Surrogate-model predictions for real and hypothetical materials.

| compound | symmetry | case | functional | remark | result |
|---|---|---|---|---|---|
| Pm-3m Ti3InN(100) on Pnma Bi2S3(100) | - | - | ML-r2SCAN+rVV10 with HSE06 band edges | this method failed a lab check | Schottky barrier height for electrons 0.06 eV |
| tetragonal titanium aluminide (110) deposited on monoclinic Ga$_{4}$GeO$_{8}$(20$\bar{1}$) | - | - | ML-r2SCAN+rVV10 | this method failed a lab check | W$_{sep}$ 1.56 J m⁻² |
| Al$_{2}$RuVO$_{6}$ | R32, no. 155 | - | ML-HSE06 | - | predicted E$_{g}$ 1.70 eV |
| cubic ZrRu(100) deposited on cubic barium zirconate (110) | - | - | ML-r2SCAN+rVV10 | this method failed a lab check | W$_{sep}$ 2.09 J m⁻² |
| amorphous Ge–As–Sb–Te (34 at.% Ge, 18 at.% As, 9 at.% Sb and 39 at.% Te) | - | - | ML-r2SCAN | a learned potential made the glass | zero-frequency dielectric constant 28.3 |
| ScLiSi$_{2}$ | Cmcm | - | ML-r2SCAN | - | modulus of rigidity 51 GPa |
| gallium arsenide (110)/LaPt$_{2}$ interface | - | - | ML-r2SCAN with HSE06 band edges | this method failed a lab check | Schottky barrier height for electrons 0.62 eV |
| Co$_{2}$Tl$_{3}$Cl$_{8}$ | R$\bar{3}$m | - | ML-r2SCAN+U+rVV10 | - | predicted E$_{g}$ 0.00 eV |
| InLaBa$_{3}$S$_{6}$ (010) surface | Aea2 | - | ML-r2SCAN+rVV10 | - | ionization potential 4.55 eV |
| hexagonal Nb$_{2}$AlC(0001) deposited on hexagonal PtSb(10$\bar{1}$0) | - | - | ML-r2SCAN+rVV10 | this method failed a lab check | W$_{sep}$ 3.17 J m⁻² |
| CdZnTe$_{2}$(110)/PdSn interface | - | - | ML-r2SCAN | - | areal energy density of the interface 0.77 J m⁻² |
| Li$_{4}$ZnP$_{2}$O$_{8}$ | P2$_{1}$/c | nitrogen on the oxygen site (NO), at the defect's most favorable μ limit | ML-r2SCAN with HSE06 band edges | further charges may be stable | formation energy for E$_{F}$ in the middle of the band gap 1.98 eV |
| NbTi$_{2}$C$_{2}$ (11$\bar{2}$3) surface | R$\bar{3}$m | - | ML-r2SCAN | - | work function 3.94 eV |
| CuRh$_{2}$Ni | P4mm | - | ML-r2SCAN | - | predicted E$_{g}$ 0.00 eV |
| benitoite-type TlGe$_{3}$TaO$_{9}$ | - | - | ML-r2SCAN+rVV10 | - | Tr(κ$_{L}$)/3 of the isotopically pure material at room temperature (BTE, r2SCAN functional) 0.99 W/(m·K) |
| amorphous Al50Co34Mg11La5 oxynitride with 25% N | - | - | ML-r2SCAN | a learned potential made the glass | zero-frequency dielectric constant 12.0 |
| amorphous SiO$_{2}$–HfO$_{2}$ dielectric stack incorporating a layer of Nb–Ti–O with cation fractions of 75% Nb and 25% Ti | - | - | ML-r2SCAN | a learned potential made the glass; this method failed a lab check; the HfO2 is largely crystalline | V$_{t}$ shift -0.199 V |
| amorphous Si–Te–Se (29 at.% Si, 64 at.% Te and 7 at.% Se) | - | - | ML-r2SCAN+rVV10 | a learned potential made the glass | modulus of elasticity 15.6 GPa |
| CrIn4Cu15RhSe5S16 | P-4 | - | ML-r2SCAN+rVV10 | - | formation energy per atom -0.42 eV/atom |
| AgV$_{2}$Ce$_{8}$La$_{3}$Fr$_{4}$ | C2/m | - | ML-HSE06 | - | predicted E$_{g}$ 0.00 eV |
| BaGeF6 | R-3m | O on F's site | ML-HSE06 | further charges may be stable | donor level (+1/0) above E$_{v}$ 1.40 eV |
| Ba2V2O7 | C2/m | - | ML-r2SCAN | - | predicted E$_{g}$ 3.73 eV |
| InB7As4P4 | P1 | - | ML-r2SCAN and r2SCAN+rVV10 | - | ε(0) 10.8 |
| MoNbMg$_{2}$ | P4/mmm | - | ML-r2SCAN | - | formation energy per atom 0.14 eV/atom |
| amorphous Ga–Ge–As–Se (9 at.% Ga, 30 at.% Ge, 34 at.% As and 27 at.% Se) | - | - | an ML model of a learned potential | - | density 4.77 g/cc |
| Nb$_{5}$BeZr$_{6}$Ge$_{6}$ | P4$_{1}$2$_{1}$2 | - | ML-r2SCAN | - | bulk elastic modulus 158 GPa |
| amorphous Si-Al-O-N (cation ratio Si:Al = 75:25, N/(N+O) = 0.54) | - | - | ML-r2SCAN with HSE06's shift | a learned potential made the glass; this method failed a lab check | predicted E$_{g}$ (Tauc) 5.12 eV |
| rhombohedral KLaO$_{2}$(0001) on a monoclinic Zn$_{3}$Mo$_{2}$O$_{9}$(101) substrate | - | - | ML-r2SCAN+rVV10 with HSE06 band edges | - | valence-band offset (KLaO$_{2}$ minus Zn$_{3}$Mo$_{2}$O$_{9}$) 2.59 eV |
| Rh$_{2}$IrMoNbMn$_{3}$ | I4/mmm | - | ML-r2SCAN | - | predicted E$_{g}$ 0.00 eV |
| amorphous silicon zirconium aluminum oxide (Zr/(Si+Zr+Al) = 0.09, Al/(Si+Zr+Al) = 0.05) | - | - | ML-r2SCAN+rVV10 | a learned potential made the glass | modulus of elasticity 67 GPa |
| Ca$_{2}$Ba$_{4}$Si$_{2}$SO | C2/c | - | ML-r2SCAN+rVV10 | - | formation energy per atom -1.39 eV/atom |
| GaPd$_{5}$P (102) surface | P4/mmm | - | ML-RPBE | - | work function 4.47 eV |